Estimates, from a fitted model

# ML-estimated lattice contribution to the thermal conductivity [W/m·K]; ML-estimated bulk modulus [GPa]; ML-estimated CTE [10⁻⁶/K]
Dy$_3$InSe$_6$ is 1.24 63 12.1
MgCu$_2$GeTe$_4$ is 2.75 49.9 8.7
Ce$_4$Fe$_3$Sn$_3$Te$_{15}$ is 0.81 38.1 15.6
Ti$_2$Te$_{1.89}$Rh$_{2.11}$Si$_3$ [Pbam] is 5.6 105 10.6
Zr$_{17}$Fe$_2$SnSb$_7$ is 4.17 113 10.5
Nb$_{0.95}$Mo$_{0.05}$SbRu$_2$ is 4.08 216 8.8
HgAg2GeS4 is 0.349 55 5.5
Te$_2$Al$_{0.41}$CuIn$_{0.59}$ [I-42d] is 4.07 47.1 9.1